A machine-learned model estimated all of the following values to approximate the stated functional; they are not calculations or measurements. Some random noise has been added.

Surrogate r2SCAN meta-GGA predicts the dopant segregation energy (best interface site relative to the semiconductor interior, negative if the interface is preferred) for interstitial O sitting between the BaSi (relaxed from COD 2311051) film and the Si(100) surface (remark: an idealized interface) to be about -1.54 eV.
System: a Hf–Zr defect pair (Hfᵢ–Zrᵢ) in zinc-blende gallium antimonide; functional: surrogate HSE06 hybrid DFT; binding energy (positive if they attract) (between neutral defects): 0.41 eV.
This section concerns interstitial S located at the Si(100)/a-AlO1.29N0.14 boundary (remark: an idealized interface; a learned potential made the glass), whose best-site segregation energy in surrogate r2SCAN meta-GGA is about -1.9 eV.
For Na(110) on rhombohedral perovskite-type LaAlO3(10-10) with F impurities at 1.1e15 cm⁻² between them (remark: not checked against measurements), the surrogate r2SCAN meta-GGA work of separation (relaxed, with the impurity staying on whichever surface gives the lower energy) is 1.1 J/m^2.
The surrogate HSE06 hybrid DFT binding energy (positive if they attract) (between neutral defects) for As on Ge's site next to H on Ge's site in diamond-cubic Ge (Fd-3m) is 1.5 eV.
Property: impurity-modified work of separation; system: Pd(001) on X2 oxyorthosilicate-type Y2SiO5(-111) with Mn at an areal density of 5.3 nm^-2 trapped beneath the film (remark: not checked against measurements); surrogate r2SCAN meta-GGA value: about 1.4 J/m^2.
The surrogate r2SCAN meta-GGA functional places the relaxed work of separation (cost per unit area of detaching the film, with the impurity on the more favourable face) for Mg(0001)/B-ended aluminium diboride-type VB2(0001) with 5.0 C atoms per square nanometre between film and substrate (remark: not checked against measurements) at 2.0 J/m^2.
The surrogate r2SCAN meta-GGA number for the interfacial segregation energy of one Zn atom in an interstitial position at the V3Ge (relaxed from COD 1538974)/Si(100) interface (remark: an idealized interface) is -1.3 eV.
Next is the complex formed by Li at the Cd position and Sb at the Te position in cubic CdTe, where surrogate HSE06 hybrid DFT puts the pairing energy (energy released on pairing) for neutral pair from neutral constituents at about -0.06 eV.
Question: For an extra Cr atom on the monolayer captured by the S monovacancy in 1L-WS2, what is the pair binding strength (energy by which the neutral pair lies below its separate neutral constituents) in surrogate HSE06 hybrid DFT? Answer: about 2.9 eV.
We consider the aluminum–sodium complex (Al_i–Na_Si) in Si, for which the surrogate HSE06 hybrid DFT association energy (neutral pair from neutral constituents, positive means attraction) is 4.46 eV.
